Neural-network predictions for possibly hypothetical materials

titanium nitride (Ti3N4) in R-3m, no. 166
functional: ML-r²SCAN
mean longitudinal polar phonon: 76 meV

cesium lead fluoride (Cs4PbF6) in R-3c, no. 167
functional: ML-r²SCAN
mean longitudinal polar phonon: 32 meV

magnesium technetium oxide (Mg2TcO4) in P4_122, no. 91
functional: ML-r²SCAN
mean longitudinal polar phonon: 79 meV

LiBS2 in P2_1, no. 4
functional: ML-r²SCAN
mean longitudinal polar phonon: 51 meV

rubidium silver bromide (RbAgBr6) in P3_221, no. 154
functional: ML-r²SCAN
mean longitudinal polar phonon: 12 meV

strontium calcium indium oxide (Sr4CaIn2O8) in I4/mmm, no. 139
functional: ML-r²SCAN
mean longitudinal polar phonon: 48 meV

zinc indium bismuth oxide (Zn3In4Bi2O12) in R3m, no. 160
functional: ML-r²SCAN
mean longitudinal polar phonon: 56 meV

Na3SbS3 in P2_13, no. 198
functional: ML-r²SCAN
mean longitudinal polar phonon: 27 meV

Cs2SrTaO3F3 in R3m, no. 160
functional: ML-r²SCAN
mean longitudinal polar phonon: 41 meV

rubidium niobium fluoride (RbNbF6) in R-3, no. 148
functional: ML-r²SCAN
mean longitudinal polar phonon: 34 meV

Rb6Sn5I6F10 in C2/m, no. 12
functional: ML-r2SCAN+rVV10 and r2SCAN
mean longitudinal polar phonon: 19 meV

TlSeCN in Pbcm, no. 57
functional: ML-r²SCAN
mean longitudinal polar phonon: 13 meV